Output of a DFT surrogate for real and hypothetical materials

[ML-r²SCAN] CaTi4C3N2 (space group P3m1): energy of cohesion = 6.5 eV/atom
[ML-r2SCAN+rVV10 and r2SCAN] Rb3AsS3 (space group R3m): dimensionless Fröhlich coupling strength for electrons = 5
[ML-r²SCAN] CaV2SnSi (space group I4mm): largest intraband plasma frequency = 2.4 eV
[ML-r2SCAN shifted to the HSE06 gap] K24MgNi7H40 (space group P-1): refractive index at 589 nm for light polarized along c = 1.8
[ML-r²SCAN] Ca15Y5In2Si15Ge3 (space group Pmm2): reflectivity (450 nm) = 44 %
[ML-r2SCAN + spin-orbit coupling] DyTa3S6 (space group P1): CB spin splitting = 35 meV
[ML-r2SCAN+rVV10] Ni(001) coating on SnO(001) (litharge structure) (remark: this method failed a lab check): work of adhesion (capped at twice the metal surface energy) = 1.8 J m⁻²
[ML-r²SCAN] Ba2Gd(CO3)2F3 (space group Pbcn): vibrational zero-point energy = 81 meV/atom
[ML-r2SCAN+rVV10 with HSE06 band edges] Ca2MgAs2 (space group Cmc21), Li on Mg's site, in the growth that favours it most (remark: further charges may be stable): defect formation energy ΔHD,q (q = -1, EF = EV) = 1.2 eV
[ML-r²SCAN] Zr2MoAl (space group P4/mmm): imaginary relative permittivity (2nk) at 633 nm = 23
[ML-r2SCAN+rVV10] Fr2HCl (space group R-3m): effective hole mass parallel to the ab plane = 5 m_0
[ML-r2SCAN+rVV10 shifted to the HSE06 gap] KCaYCl6 (space group P-31c): no(589 nm) = 1.7
[ML-r2SCAN shifted to the HSE06 gap + spin-orbit coupling] FrLaBiF7 (space group P-6): Abbe number Vd = 45
[ML-r²SCAN] CaRh2O4 (space group P4_122): integrated intensity of the strongest infrared absorption band = 974 km/mol
[ML-r2SCANh] Y4NiCa3O12 (space group P-1): estimated minimum direct band gap = 1.8 eV
[ML-r2SCAN shifted to the HSE06 gap] AlBO3 (space group Pna21): ideal PCE at 0.5 μm absorber thickness (direct transitions only) = 0 %
[ML-r2SCAN+U] Ba3Ni2SO9 (space group R3m): maximum local magnetic moment = 1.5 μ_B
[ML-r²SCAN] Ba2TaS4 (space group P-3m1): mass-specific isochoric heat capacity at 298 K = 0.28 J/(g K)
[ML-r2SCAN+rVV10] AlAs(110) (F-43m) covered by BP(100) (F-43m), coincidence cell 2: interfacial dipole energy = 0.7 eV
[ML-r²SCAN] Ti16Co4Ni3P8Pd (space group Pm): interband contribution to ε2 at 3 eV = 17
[ML-r²SCAN] BaPdTl (space group Pbcm) (remark: probably metallic, and in good metals electrons carry most of the heat): κ_min = 0.31 W/m-K
[ML-r²SCAN] Y18Co28Ga3 (space group I4/mmm): density of states at the Fermi energy = 0.59 per eV per atom
[ML-r²SCAN] FeRhIr (space group P6_3/mmc): imaginary relative permittivity (2nk) at 633 nm = 43
[ML-r²SCAN] HfTiSbN (space group P-6m2): interband contribution to ε2 at 1.25 eV = 32